Crystal, Space group, Theory, Predicted band gap [eV]
orthorhombic Y3CuGe3, Imm2, ML-r2SCAN, 0.00
orthorhombic BaLaCuSe2S, Cmcm, ML-r2SCAN+rVV10, 1.36
CaCo6Rh3C5, Pm-3m, ML-PBEsol, 0.00
La12Rh2Au5, C2/m, ML-r2SCAN, 0.00
trigonal Hf2CdInAg3O8, P31m, ML-r2SCAN, 1.36
monoclinic Tc4Os3Al, Pm, ML-r2SCAN, 0.00
monoclinic Ca6As5Se, C2/m, ML-r2SCAN+rVV10, 0.00
tetragonal Ca2Ni3PdSb4, P-4m2, ML-r2SCAN, 0.00
LaYSb2Se6, Pmn21, ML-TASK, 1.38
Zn2Ga5Cu2Rh14, P4/nmm, ML-r2SCAN, 0.00
monoclinic Sr4Ga2Bi5, P2/m, ML-r2SCAN+rVV10, 0.00
monoclinic LaY2InC, Pm, ML-r2SCAN, 0.00
orthorhombic Mg2ZnS3, Imm2, ML-TASK, 4.85
orthorhombic Y5HfRh6, Immm, ML-r2SCAN, 0.00
tetragonal Ba8TiZr7O24, I4/mmm, ML-r2SCAN, 3.07
GaMnCo2, Fm-3m, ML-r2SCAN, 0.00